Task: estimate the ML-r2SCAN meta-GGA result for La3Pd2 (space group No. 127).
Answer: compression modulus 57 GPa

Q: What does ML-HSE06 on a learned potential's paths give for S_i migration in K2La2Mo2As2PdS11 (space group No. 2) (path: the easiest)?
A: The migration barrier is 0.82 eV.

Task: estimate the ML-r2SCAN on a learned potential's paths result for Hf diffusion via vacancies in BaCa3Hf3Bi2Se13 (space group No. 62) (ion charge: 1, path: the easiest).
Answer: migration barrier 1.55 eV

Task: estimate the ML-r2SCAN meta-GGA result for Ta7Sn2Ge2H2Ru7 (space group No. 115).
Answer: ρ(300 K) 60 μΩ cm